ML estimates for known or invented materials (not first-principles results).

With ML-HSE06 + SOC, we obtain for the junction between In0.0625Ga0.9375As and In0.25Al0.5625Ga0.1875As0.75P0.25 (substrate: Si(001)) (remark: this method failed a lab check) a VBO (first layer − the second layer) of 0.39 eV.
Calculations on AlAs/Zn0.4375Cd0.5625S on Zn0.5625Cd0.4375Se(001) with ML-HSE06 + SOC (remark: this method failed a lab check) yield a VBO (first layer − the second layer) of 1.00 eV.
With ML-HSE06 + SOC, we obtain for GaAs0.625Sb0.375/In0.5Al0.5As0.5Sb0.5 on In0.9375Al0.0625As0.4375Sb0.5625(001) (remark: this method failed a lab check) a VBO (first layer − the second layer) of 0.41 eV.
Calculations on AlSb/In0.625Ga0.375As on InP(110) with ML-HSE06 + SOC (remark: this method failed a lab check) yield a VBO (first layer − the second layer) of 0.46 eV.
Calculations on the junction between Zn0.1875Mg0.8125S0.1875Se0.8125 and GaAs0.0625Sb0.9375 (substrate: In0.55Ga0.45Sb(001)) with ML-HSE06 + SOC (remark: this method failed a lab check) yield a VBO (first layer − the second layer) of -1.94 eV.
Calculations on the junction between In0.25Ga0.75As and Hg0.6875Mg0.3125S (substrate: InP(001)) with ML-HSE06 + SOC (remark: this method failed a lab check) yield a VBO (first layer − the second layer) of 1.00 eV.
With ML-HSE06 + SOC, we obtain for the junction between Al0.875Ga0.125As and In0.125Al0.875As (substrate: Al0.6875Ga0.3125P(110)) (remark: this method failed a lab check) a VBO (first layer − the second layer) of -0.07 eV.
With ML-HSE06 + SOC, we obtain for the junction between Si0.375Ge0.59375Sn0.03125 and Ge0.90625Sn0.09375 (substrate: AlAs0.625Sb0.375(001)) (remark: this method failed a lab check) a VBO (first layer − the second layer) of -0.20 eV.
With ML-HSE06 + SOC, we obtain for the junction between Zn0.4375Cd0.5625Se and Cd0.375Mg0.625Se (substrate: AlSb(001)) (remark: this method failed a lab check) a VBO (first layer − the second layer) of 0.51 eV.
Calculations on the junction between Al0.5Ga0.5P and Al0.8125Ga0.1875P (substrate: Al0.5625Ga0.4375As(001)) with ML-HSE06 + SOC (remark: this method failed a lab check) yield a VBO (first layer − the second layer) of 0.19 eV.
With ML-HSE06 + SOC, we obtain for GaP/AlAs on GaAs0.8125P0.1875(001) (remark: this method failed a lab check) a VBO (first layer − the second layer) of 0.21 eV.
With ML-HSE06 + SOC, we obtain for the junction between Al0.0625Ga0.9375As and Al0.5625Ga0.4375As0.125P0.875 (substrate: GaAs(110)) (remark: this method failed a lab check) a VBO (first layer − the second layer) of 0.58 eV.
Calculations on In0.1875Ga0.8125P0.5Sb0.5/In0.125Al0.6875Ga0.1875As0.3125P0.6875 on AlAs(001) with ML-HSE06 + SOC (remark: this method failed a lab check) yield a VBO (first layer − the second layer) of 1.10 eV.
With ML-HSE06 + SOC, we obtain for the junction between MgS0.875Se0.125 and Zn0.125Mg0.875S (substrate: ZnS0.25Te0.75(001)) (remark: this method failed a lab check) a VBO (first layer − the second layer) of 0.01 eV.
With ML-HSE06 + SOC, we obtain for ZnS/In0.6875Al0.0625Ga0.25As0.375P0.625 on GaAs(110) (remark: this method failed a lab check) a VBO (first layer − the second layer) of -1.29 eV.
Calculations on In0.625Al0.375As0.4375P0.5625/GaAs0.8125P0.1875 on GaAs(001) with ML-HSE06 + SOC (remark: this method failed a lab check) yield a VBO (first layer − the second layer) of -0.25 eV.
With ML-HSE06 + SOC, we obtain for the junction between In0.125Al0.875As and In0.25Al0.75As0.875Sb0.125 (substrate: In0.375Ga0.625As(001)) (remark: this method failed a lab check) a VBO (first layer − the second layer) of -0.22 eV.
Calculations on In0.3125Al0.6875P/In0.4375Al0.5625As on GaAs(001) with ML-HSE06 + SOC (remark: this method failed a lab check) yield a VBO (first layer − the second layer) of -0.65 eV.
With ML-HSE06 + SOC, we obtain for AlAs0.1875P0.8125/Al0.5625Ga0.4375P on AlAs0.25Sb0.75(001) (remark: this method failed a lab check) a VBO (first layer − the second layer) of -0.18 eV.
Calculations on the junction between In0.25Ga0.75As0.6875Sb0.3125 and In0.0625Ga0.9375As0.0625Sb0.9375 (substrate: InP(001)) with ML-HSE06 + SOC (remark: this method failed a lab check) yield a VBO (first layer − the second layer) of -0.50 eV.
With ML-HSE06 + SOC, we obtain for the junction between In0.125Al0.875As and Al0.25Ga0.75As0.9375Sb0.0625 (substrate: In0.0625Al0.9375As(001)) (remark: this method failed a lab check) a VBO (first layer − the second layer) of -0.44 eV.
Calculations on the junction between In0.375Al0.4375Ga0.1875As and In0.875Ga0.125As0.6875P0.3125 (substrate: InAs(110)) with ML-HSE06 + SOC (remark: this method failed a lab check) yield a VBO (first layer − the second layer) of 0.01 eV.
Calculations on the junction between aluminum nitride and In0.1875Ga0.8125N (substrate: AlN(0001)) with ML-HSE06 + SOC (remark: this method failed a lab check) yield a VBO (first layer − the second layer) of -1.11 eV.
With ML-HSE06 + SOC, we obtain for the junction between In0.625Al0.375As and In0.6875Al0.125Ga0.1875As (substrate: InAs(001)) (remark: this method failed a lab check) a VBO (first layer − the second layer) of -0.11 eV.